{"compound": "orthorhombic NH₄In₄Br₅", "space_group": "I2₁2₁2₁", "method": "ML-r2SCAN+rVV10", "hole density of states mass [m_e]": 3.01}
{"compound": "monoclinic Si₁₁H₁₆ClNO₃", "space_group": "Cc", "method": "ML-r2SCAN+rVV10", "hole density of states mass [m_e]": 7.0}
{"compound": "monoclinic PoNb₂O₇", "space_group": "Cm", "method": "ML-DFT (r2SCAN)", "hole density of states mass [m_e]": 4.6}
{"compound": "monoclinic BaSnGeO₅", "space_group": "C2/c", "method": "ML-DFT (r2SCAN)", "hole density of states mass [m_e]": 6.1}